Estimated by a model fitted to DFT

ML-estimated hybrid DFT (HSE06) predicts that the (Lu_Ge + Al_Ge) complex in germanium-I (remark: shallow levels aren't counted) has a transition level (2−/0) above E_v of 0.65 eV.
ML-predicted hybrid DFT (HSE06) gives the (Fe_i + F_As) complex in cubic aluminium arsenide (remark: shallow levels aren't counted) a double acceptor level (2−/−) above E_v of 1.93 eV.
ML-hybrid DFT (HSE06) gives the (P_Si + Ca_Si) complex in quartz (silicon dioxide) (P3221, no. 154) an E_bind ((Ca_Si-P_Si)^{•} formed from Ca_Si^{×} + P_Si^{•}, isolated defects minus complex) of 1.13 eV.
ML-estimated hybrid DFT (HSE06) predicts that the (Ba_Hf + As_O) complex in monoclinic hafnium dioxide (P21/c, no. 14) has an E_bind (neutral pair from neutral constituents, isolated defects minus complex) of 3.56 eV.
ML-estimated hybrid DFT (HSE06) gives the (V_La + Be_La) complex in hexagonal lanthanum(III) oxide (P-3m1, no. 164) (remark: shallow levels aren't counted) an acceptor level (−/0) above E_v of 1.26 eV.
ML-predicted hybrid DFT (HSE06) predicts that Cd on Ge's site next to interstitial O in alpha-quartz GeO2 (P3121) has an E_bind ((Cd_Ge-O_i)^{•} formed from Cd_Ge^{×} + O_i^{•}, isolated defects minus complex) of 1.8 eV.
ML-estimated DFT (r2SCAN) gives F migration by the vacancy mechanism in Ti (P63/mmc) (hcp, on Ti's site, paired with a vacancy of Ti) a migration barrier of 1.17 eV.
ML-hybrid DFT (HSE06) predicts that Hf on Ga's site next to Hf on Ga's site in β-Ga2O3 (C2/m) has an E_bind (neutral pair from neutral constituents, isolated defects minus complex) of -0.32 eV.